Surrogate-model predictions

formula & functional & remark & work of separation [J/m²] \\
\hline
film of AlB2-type YbSi$_{2}$(10$\bar{1}$1) on layered LiNbO$_{2}$(0001) & ML-r2SCAN+rVV10 & this method failed a lab check: work of separation & 0.6 \\
film of tetragonal BaNb$_{4}$O$_{6}$(001) on tetragonal Ta$_{2}$Si(101) & ML-r2SCAN+rVV10 & - & 1.9 \\
Cmc21 WP2(010) on P63/mmc NiSb(10-10) & ML-r2SCAN+rVV10 & - & 1.8 \\
R-3c Al2O3(01-12) on I4/mmm BaO2(110) & ML-r2SCAN+rVV10 & - & 1.1 \\